Estimates, from a fitted model

# ML-estimated thermal conductivity [W/(cm K)]; ML-estimated Debye temperature [K]
Os2CrSn (Fm-3m): 0.063, 334
Ba2Li3(SeO)2: 0.0238, 292
LiY0.28Lu0.72F4: 0.0385, 372
Ho3In5O12: 0.066, 422
KAsS2: 0.0151, 188
Ca3GaSb3: 0.0148, 246
TbFe3Bi4O12: 0.0192, 320
Mg0.06Zn0.94S (F-43m): 0.092, 341